ML-r2SCAN predicts that neutral V_{O} in tungsten bronze Nb5Ba2NaO15 (space group #100) (O-rich) has an energy of formation of 4.5 eV.
ML-r2SCAN predicts that largely disordered LaRu on amorphous HfO2 (remark: a learned potential made the glass) has an unrelaxed W_sep of 3.4 J/m2.
ML-r2SCAN predicts that crystalline Mo3Mg in contact with a-Al2O3, with 7 interfacial O atoms per nm² (remark: a learned potential made the glass) has an unrelaxed W_sep of 2.3 J/m2.
ML-r²SCAN+rVV10 with HSE06 band edges predicts that an Os(0001)/trigonal boria-type B2O3(01−11) stack has an n-type Schottky barrier height of 3.7 eV.
ML-r2SCAN gives Ru/Mn site exchange in Ru6MnGe6 (space group #191) (charge: 0) a close anti-site pair energy of 1.0 eV.
ML-r²SCAN+rVV10 predicts that bilayer CrGeTe3 (remark: this method failed a lab check) has a work of separation of 0.29 J/m2.
ML-r2SCAN gives LaSrSe2F (space group #129) a m_h of 1.6 m_0.
ML-r²SCAN+rVV10 gives the (11-20) surface of Nb3I8 (space group #156) (from the bulk band edges) an ionization potential of 5.2 eV.